{"formula": "tetragonal FeV12Mg22S6O32", "sg": "P4_2nm", "xc": "ML-r2SCAN+U", "distance to the next valence band of its spin [eV]": 0.008}